Estimates from a network trained on simulations for materials that may not exist (not first-principles results).

K2HgZnH4 (I-42m) | ML-HSE06 | predicted band gap 3.4 eV
Mg3BiSb2F15 (Pmma) | ML-HSE06 | predicted band gap 5.6 eV
Na₃Li₂RhO₆ (C2/m) | ML-HSE06 | predicted band gap 0.2 eV
K6Li3Al3Sb2P4 (Imma) | ML-HSE06 | predicted band gap 1.9 eV
Y₃Ga₃Bi₄ (P3m1) | ML-HSE06 | predicted band gap 0.0 eV
Mn2ZrF8 (I-4) | ML-HSE06 | predicted band gap 5.8 eV
FeRh₂NiN (P4/mmm) | ML-HSE06 | predicted band gap 0.0 eV
Ba2Sr4S9 (C2/m) | ML-HSE06 | predicted band gap 2.8 eV